Neural-network predictions for real and hypothetical materials (not first-principles results)

compound & theory & remark & conduction-edge offset (barrier for electrons) [eV] \\
\hline
Hf$_{0.9}$Tm$_{0.1}$O$_{1.95}$ deposited on GaN & ML-r2SCAN with hybrid band edges & a learned potential made the glass; this method failed a lab check; 4f levels left out & 1.86 \\
Si$_{0.8}$La$_{0.2}$O$_{1.16}$N$_{0.5}$ deposited on InGaAs$_{2}$ & ML-r2SCAN with hybrid band edges & a learned potential made the glass; this method failed a lab check & 3.58 \\
Nd$_{2}$O$_{3}$ deposited on 4H-SiC & ML-r2SCAN with hybrid band edges & a learned potential made the glass; this method failed a lab check; 4f levels left out & -0.34 \\
Be$_{0.9}$Ga$_{0.1}$O$_{1.05}$ deposited on MoS$_{2}$ monolayer & ML-r2SCAN with hybrid band edges & a learned potential made the glass; this method failed a lab check & 3.24 \\
amorphous AlDyO3 on Si & ML-r2SCAN with hybrid band edges & a learned potential made the glass; this method failed a lab check; 4f levels left out & 1.73 \\
ZnO deposited on InGaAs$_{2}$ & ML-r2SCAN with hybrid band edges & a learned potential made the glass; this method failed a lab check & 0.27 \\
Ge$_{2}$Ga$_{2}$O$_{7}$ deposited on 4H-SiC & ML-r2SCAN with hybrid band edges & a learned potential made the glass; this method failed a lab check & -0.52 \\
Hf$_{0.6}$La$_{0.4}$O$_{1.8}$ deposited on WSe$_{2}$ monolayer & ML-r2SCAN with hybrid band edges & a learned potential made the glass; this method failed a lab check & 2.46 \\
amorphous Si0.6Al0.4N1.2 on 4H-SiC & ML-r2SCAN with hybrid band edges & a learned potential made the glass; this method failed a lab check & 1.01 \\
Ta$_{2}$Ti$_{2}$O$_{9}$ deposited on MoS$_{2}$ monolayer & ML-r2SCAN with hybrid band edges & a learned potential made the glass; this method failed a lab check & 0.78 \\
InYO$_{3}$ deposited on WSe$_{2}$ monolayer & ML-r2SCAN with hybrid band edges & a learned potential made the glass; this method failed a lab check & 0.42 \\
amorphous Hf1O1.22P0.52 on GaN & ML-r2SCAN with hybrid band edges & a learned potential made the glass; this method failed a lab check & 1.02 \\
Ti$_{0.8}$Be$_{0.2}$O$_{1.8}$ deposited on 4H-SiC & ML-r2SCAN with hybrid band edges & a learned potential made the glass; this method failed a lab check & -0.36 \\
Nb$_{0.7}$Er$_{0.3}$O$_{2.2}$ deposited on WS$_{2}$ monolayer & ML-r2SCAN with hybrid band edges & a learned potential made the glass; this method failed a lab check; 4f levels left out & 0.48 \\
Ti$_{0.8}$La$_{0.2}$O$_{1.9}$ deposited on Si & ML-r2SCAN with hybrid band edges & a learned potential made the glass; this method failed a lab check & 0.39 \\
amorphous Tm0.9La0.1O1.5 on InSb & ML-r2SCAN with hybrid band edges & a learned potential made the glass; this method failed a lab check; 4f levels left out & 3.08 \\
Lu$_{2}$O$_{3}$ deposited on MoS$_{2}$ monolayer & ML-r2SCAN with hybrid band edges & a learned potential made the glass; this method failed a lab check & 3.18 \\
Ti$_{0.7}$Si$_{0.3}$O$_{1.22}$N$_{0.52}$ deposited on GaN & ML-r2SCAN with hybrid band edges & a learned potential made the glass; this method failed a lab check & 0.69 \\
Al$_{0.9}$Mg$_{0.1}$O$_{1.45}$ deposited on InP & ML-r2SCAN with hybrid band edges & a learned potential made the glass; this method failed a lab check & 2.80 \\
Nb$_{0.9}$La$_{0.1}$O$_{1.75}$N$_{0.44}$ deposited on WSe$_{2}$ monolayer & ML-r2SCAN with hybrid band edges & a learned potential made the glass; this method failed a lab check & -0.42 \\
amorphous Ti0.8Ge0.2O2 on GaN & ML-r2SCAN with hybrid band edges & a learned potential made the glass; this method failed a lab check & 0.91 \\
Nb$_{0.9}$Zr$_{0.1}$O$_{2.45}$ deposited on Ge & ML-r2SCAN with hybrid band edges & a learned potential made the glass; this method failed a lab check & 1.09 \\
amorphous Al1O0.6Nd0.6 on monolayer MoS2 & ML-r2SCAN with hybrid band edges & a learned potential made the glass; this method failed a lab check; 4f levels left out & 2.33 \\
Al$_{0.7}$Hf$_{0.3}$O$_{1.65}$ deposited on Si & ML-r2SCAN with hybrid band edges & a learned potential made the glass; this method failed a lab check & 1.61 \\